# Approximate values from a learned model for materials that may not exist

At the ML-DFT (r2SCAN) level, La3In (I4/mmm) shows a shear modulus of elasticity of 19.5 GPa.
At the ML-DFT (r2SCAN) level, Ta2W3N5 (C2) shows a bulk elastic modulus of 357 GPa.